Calculated results with some random noise added

## sapphire (Al2O3), one Mg atom in place of a host Al atom and the Al monovacancy on neighbouring sites
approximate HSE06 results
remark: Mg_Al–v_Al(0) can rearrange into a lower defect; Mg_Al–v_Al can rearrange into a lower defect; v_Al can rearrange into a lower defect
binding energy (positive if they attract) (between neutral defects): 1.15 eV

## 4H-SiC, nearest-neighbour configuration of Si on the C sublattice and Al on the Si sublattice
approximate HSE06 results
fixed-charge binding energy (q = +1): 1.31 eV

## bulk hexagonal BN, N substituting for B beside C replacing a B atom
approximate HSE06 results
remark: the host may rearrange around N_B(-1)
complex binding energy, C_B(0) + N_B(-1) → C_B–N_B(-1): 0.85 eV

## monoclinic HfO2 (P21/c), C on O's site next to interstitial Cu
approximate HSE06 results
remark: a level of C_O–Cu_i may be missing
binding energy associated with C_O(-2) + Cu_i(+1) → C_O–Cu_i(-1): 1.75 eV

## crystalline InGaZnO4, with Ga and Zn ordered in rows, Sn on In's site next to a vacancy of Ga
approximate HSE06 results
remark: the host may rearrange around Sn_In–v_Ga(+1); the host may rearrange around v_Ga(0); v_Ga can rearrange into a lower defect
binding energy of the +1 complex: 0.16 eV

## zinc-blende InP, complex of beryllium replacing an indium atom and a vacancy on the indium site
approximate HSE06 results
remark: Be_In–v_In can rearrange into a lower defect; v_In can rearrange into a lower defect
stabilization energy of the pair in Be_In(-1) + v_In(-2) → Be_In–v_In(-3): -0.6 eV

## cubic ZnSe, complex of Li substituting for Zn and the Zn vacancy
approximate HSE06 results
remark: Li_Zn–v_Zn can rearrange into a lower defect
Fermi-level-dependent binding energy at mid-gap: -0.88 eV

## rhombohedral perovskite LaAlO3, 1NN complex of a vacancy left by a missing O atom with substitutional Sr on the La site
approximate HSE06 results
binding energy (positive if they attract) (Fermi level at the valence band's top): 0.19 eV

## cubic GaAs, nearest-neighbor pair of a Zn_Ga substitution and a S_As substitution
approximate HSE06 results
binding energy when E_F lies at the valence band's top: 0.72 eV

## rock-salt MgO, N-on-O substitution and the Mg monovacancy on neighbouring sites
approximate HSE06 results
remark: N_O–v_Mg can rearrange into a lower defect
reaction energy gain for N_O(+1) + v_Mg(-2) → N_O–v_Mg(-1): 1.82 eV

## alpha-GaN, complex of Ca substituting for Ga and a Li interstitial
approximate HSE06 results
energy gain upon Ca_Ga(0) + Li_i(+1) → Ca_Ga–Li_i(+1): 0.19 eV

## bixbyite In2O3, Mo on the In site beside a F_O substitution
approximate HSE06 results
E_B (neutral): -0.39 eV

## silicon, nearest-neighbor pair of substitutional P on the Si sublattice and substitutional In on the Si sublattice
approximate HSE06 results
binding energy with the Fermi level at the conduction band's bottom: 0.71 eV

## α-quartz SiO2, Mg at a Si site paired with Mg substituting for Si
approximate HSE06 results
remark: Mg_Si–Mg_Si(-4) may not be converged; Mg_Si–Mg_Si can rearrange into a lower defect
binding energy (positive if they attract) (Mg_Si(-2) + Mg_Si(-2) → Mg_Si–Mg_Si(-4)): -3.03 eV

## hexagonal La2O3, first-neighbour pair formed by Al at a site normally held by La and Al substituting for La
approximate HSE06 results
fixed-charge binding energy (q = 0): 0.24 eV

## wurtzite AlN, Ga on Al's site next to a vacancy of N
approximate HSE06 results
binding energy with the Fermi level at the valence band's top: 0.3 eV

## bulk 2H-WSe2, O at a Se site next to a H atom at an interstitial site
approximate HSE06 results
pair binding energy (O_Se(0) + H_i(0) → O_Se–H_i(0)): 0.15 eV

## 2H-WS2 (P63/mmc), complex of Cl at a S site and Mo in place of one W atom
approximate HSE06 results
binding energy (positive if they attract) (Fermi level at the valence band's top): 0.18 eV

## beta-Ga2O3, Be on Ga's site next to Li on Ga's site
approximate HSE06 results
remark: the host may rearrange around Be_Ga–Li_Ga(+1)
binding energy (positive if they attract) (Be_Ga(0) + Li_Ga(+1) → Be_Ga–Li_Ga(+1)): 0.75 eV

## zinc-blende ZnTe, 1NN complex of a single P atom replacing Te with an empty Zn lattice site
approximate HSE06 results
remark: P_Te–v_Zn can rearrange into a lower defect
pair binding energy at total charge -3: -1.25 eV

## Hf0.5Zr0.5O2 in hafnia's polar orthorhombic form, with Hf and Zr in alternate (001) planes, W substituting for Hf next to a single Y atom replacing Zr
approximate HSE06 results
binding energy in the neutral charge state: 3.56 eV

## wurtzite ZnO, Li on Zn's site next to S on O's site
approximate HSE06 results
remark: a level of Li_Zn(0) may be missing; Li_Zn probably holds its hole too weakly here
binding energy (positive if they attract) (between neutral defects): 0.65 eV

## monoclinic ZrO2, Ga at a site normally held by Zr with Ca at a site normally held by Zr as its nearest neighbour
approximate HSE06 results
remark: the host may rearrange around Ca_Zr–Ga_Zr(-1); the host may rearrange around Ca_Zr(0)
binding energy for Ca_Zr(0) + Ga_Zr(-1) → Ca_Zr–Ga_Zr(-1): 0.88 eV

## zinc-blende SiGe, nearest-neighbor pair of P at a Si site and B on the Si site, an ordered alloy
approximate HSE06 results
remark: B_Si–P_Si(0) can rearrange into a lower defect; B_Si(-1) can rearrange into a lower defect; P_Si(+1) can rearrange into a lower defect
defect-pair binding energy for B_Si(-1) + P_Si(+1) → B_Si–P_Si(0): 0.47 eV